Surrogate-model predictions for possibly hypothetical materials:

Compound, Functional, Remark, Work of separation [J/m²]
"Fm-3m LiBr(100) on Fm-3m GeTe(110), fit 2", ML-r2SCAN+rVV10, this method failed a lab check, 0.2
cubic BN (110) on top of hexagonal GaN (10-10), ML-r2SCAN+rVV10, this method failed a lab check, 1.0